Surrogate-model predictions for materials that may not exist (not simulated directly).

- Ag3Mg4Sn [P-1]: ML-r²SCAN interband ε2 (3 eV) 8.2
- IrSnSe4 [C2/m]: ML-r²SCAN+rVV10 interband ε2 (3 eV) 11.8
- PdGe4 [P-1]: ML-r²SCAN interband ε2 (3 eV) 21.3
- Zr2Ti4CuPtRh2 [P1]: ML-r²SCAN interband ε2 (3 eV) 15.0